Machine-learning estimates for materials that may not exist:

At the ML-r²SCAN level, Sr3ScSn2SbO10 (R3m, rhombohedral) (temperature: 300) shows a mean lattice thermal conductivity with one isotope of each element at 300 K by the Boltzmann equation in r2SCAN of 2.25 W/(m K). According to ML-r2SCAN+rVV10, CdAlSbS (Pmn21, orthorhombic) (remark: without LO-TO splitting) has a highest zone-center phonon of 415 cm⁻¹. According to ML-HSE, HfPb3O8 (P2/c, monoclinic) has a predicted band gap of 1.73 eV. At the ML-r²SCAN level, a-La0.59Si0.32Mg0.09O1.17N0.29 (remark: a learned potential made the glass) shows a predicted gap with tail states of 3.19 eV. At the ML-r2SCAN+rVV10 with HSE06 band edges level, the cubic PbSe(111)/orthorhombic Sb2Se3(100) heterojunction shows a valence offset (film less substrate) of 1.25 eV. At the ML-r2SCAN+rVV10 level, a-H20Si80 (density 2.501 g/cm³) (remark: a learned potential made the glass) shows a formation energy of 0.28 eV/atom. According to ML-r²SCAN, Pd2S (P3121, trigonal) has a predicted band gap of 0.00 eV. At the ML-r2SCAN with hybrid band edges level, amorphous Si0.8La0.2O1.9 on AlGaAs2 (remark: a learned potential made the glass; this method failed a lab check) shows an electron barrier of 2.47 eV. According to ML-HSE, SrLiCrF6 (P-31c, trigonal) has an electronic permittivity of 2.11. At the ML-r2SCAN+rVV10 level, CuPd(110) on NbB(111) (CrB structure) (remark: this method failed a lab check) shows a work of separation of 3.95 J/m². At the ML model of a dielectric-dependent hybrid + spin-orbit coupling level, SrHf0.75Sn0.25O3/BaHf0.75Sn0.25O3 on BaSnO3(001) (remark: this method failed a lab check) shows an electron barrier from the first layer into the second of -0.26 eV. According to ML-r2SCAN+rVV10, MnSe2S (Cmcm) has a shear modulus of 19.1 GPa. According to ML-HSE06 + spin-orbit coupling, Zn0.9375Cd0.0625S/AlP0.875Sb0.125 on GaP(001) (remark: this method failed a lab check) has a hole barrier from the first layer into the second of -1.25 eV. At the ML model of the study of adsorption in HSE06 (starting from r2SCAN's structures) level, the (210) Ni6Zn2B surface (Fm-3m, cubic) shows an adsorption energy of H by HSE06 of -0.86 eV. At the ML-r2SCAN+rVV10 level, a-(SiO2)0.726(Al2O3)0.19(MgO)0.083 (remark: a learned potential made the glass) shows a Young's modulus of 82 GPa. At the ML-r²SCAN level, La6Ni6P17 (I-43m, cubic) shows a predicted band gap of 0.00 eV. According to ML-r2SCAN+rVV10, Ag2HgGeTe4 (I-4) (at 300 K) has an isotopically pure lattice thermal conductivity of 0.44 W/(m K). At the ML-r²SCAN level, the Ni3Co/HfO2 interface (remark: a learned potential made the glass) shows a unrelaxed work of separation of 2.01 J/m². At the ML-r2SCAN+rVV10 level, dilute substitutional N in C (P63/mmc, hexagonal) shows a heat of solution from its element of 1.02 eV. At the ML model of a dielectric-dependent hybrid + spin-orbit coupling level, the junction between PbSn0.5Ti0.5O3 and Ca0.5Pb0.5HfO3, pseudomorphic on KTaO3(001) (remark: this method failed a lab check) shows a hole barrier from the first layer into the second of -0.29 eV. According to ML-r2SCAN+rVV10 with HSE06 band edges, Ta on the Na site in NaTaS3 (C2/c, monoclinic) (remark: further charges may be stable) has a transition level above valence band (+1/0) of 1.89 eV. At the ML-r²SCAN level, ZrNiAs (P-62m, hexagonal) shows a mean linear thermal expansion at 300 K of 11.4 ppm/K. At the ML-DD-RSH-CAM level, NaZnBeSi2O6F (P212121, orthorhombic) shows a predicted band gap of 9.33 eV. According to ML-r2SCAN+rVV10, a-(HfO2)0.692(SiO2)0.227(Al2O3)0.081 (remark: a learned potential made the glass) has a density of 7.15 g/cm³. At the ML-r2SCAN+U level, CsFe2P6O18 (C2/m, monoclinic) shows a plasma frequency of 0.43 eV. According to ML-r²SCAN, the (02-21) surface of CaNaAs (R3m) has a surface energy of 0.61 J/m². According to ML-r2SCAN+rVV10, two-layer ZrTeSe (remark: this method failed a lab check) has a work of separation of 0.295 J/m². According to ML-r²SCAN, the (010) PbMg(SO4)2 surface (C2/m, monoclinic) has an ionization energy of 7.85 eV. According to ML-r²SCAN, the (111) V6SbP surface (P4222, tetragonal) has a work function of 3.98 eV. At the ML-HSE level, K(BF4)2 (C2/m, monoclinic) shows an electronic permittivity of 1.91. According to ML-r²SCAN, BaIr2 (Fd-3m, cubic) has a mean linear thermal expansion at 300 K of 12.7 ppm/K. At the ML-r²SCAN level, LaSr2ScS4 (I-4m2) shows a predicted band gap of 0.00 eV.